README: all listed values are machine-learned estimates of what the stated method would give and should not be cited as calculations or measurements. Some random noise has been added.

ML-predicted r2SCAN | one Sc atom in an interstitial position at the interface between Zr2Ag and Si(001) (remark: an idealized interface) | interface segregation energy (lowest-energy interface site minus semiconductor bulk site) | -2.6 eV
When a single N atom replacing Si immediately neighbouring one Ag atom in an interstitial position in SiGe (F-43m) (remark: all defects neutral) is treated with ML-predicted HSE06, the binding energy is about 1.5 eV.
If you need the stepwise interstitial binding energy for the Zr_i defect bound to the dopant-decorated vacancy SeV in Ge (Fd-3m) (remark: all defects neutral), ML-predicted HSE06 gives about 2.77 eV.
Going by ML-predicted HSE06, the neutral-pair binding energy for the C_Si substitutional defect and one Pd atom in place of a host Si atom in adjacent positions in the SiGe (F-43m) lattice should be 0.1 eV.
Entry for one Y atom in place of a host Si atom with Mn substituting for Si as its nearest neighbour in SiGe (remark: all defects neutral): ML-predicted HSE06 defect-pair binding energy = 0.8 eV.
According to ML-predicted HSE06, the binding energy (drop in energy from two distant neutral defects to one neutral pair) for the nearest-neighbour configuration of a single Ga vacancy and Be at a site normally held by Ga in InGaZnO4 equals 0.0 eV.
Question: For Ni on the Zr sublattice in the first coordination shell of Sb substituting for O in monoclinic ZrO2, what is the binding energy (drop in energy from two distant neutral defects to one neutral pair) in ML-predicted HSE06? Answer: about 4.57 eV.
For Au(001) in contact with HfO2(111) (baddeleyite structure) across an interface containing 12.3 S atoms per square nanometre (remark: not checked against measurements), we find the ML-predicted r2SCAN work of separation to be 0.3 J/m².
ML-predicted r2SCAN segregation energy (final minus initial energy as the dopant leaves the semiconductor interior for the best interface site) for a single As atom replacing Si at an interface site in the amorphous B0.9Hf0.1O1.55/Si(001) stack (remark: an idealized interface; a learned potential made the glass): -0.42 eV.
Method: ML-predicted r2SCAN; property: minimum segregation energy (interface minus semiconductor interior, at the most favourable site); structure: the Na_i defect at the plane of contact between NiP and Si(110) (remark: an idealized interface); value: -2.2 eV.
System: the defect in Si (Fd-3m) made by adding the Mn_i defect to a cluster of four P substituted next to a vacancy; functional: ML-predicted HSE06; interstitial detachment energy (cost of moving the added interstitial far from the cluster, all species neutral): 2.8 eV.
What does ML-predicted HSE06 give for the binding energy of Sb occupying one Si site immediately neighbouring an interstitial Cu atom in SiGe, ordered as zinc blende (the real alloy is random) (remark: all defects neutral)? about 0.5 eV.
The defect-defect binding energy for the 1NN complex of the V_Hf defect with In substituting for Zr in HfZrO4 (Pc) (remark: all defects neutral), according to ML-predicted HSE06, is 0.2 eV.
For the Ag(111)/rock salt-type ZrN(001) interface with 2.9 atoms/nm² of F (remark: this method has passed no lab check, and failed one on pairs that react), the ML-predicted r2SCAN+rVV10 relaxed adhesion energy (work per area to split the interface, minimized over which surface keeps the impurity) is about 1.0 J/m².
Our ML-predicted HSE06 estimate of the binding energy (separated minus paired, all defects neutral) for a single Ca atom replacing Ge and Zn substituting for Ge in adjacent positions in the SiGe (F-43m) lattice is about 1.2 eV.
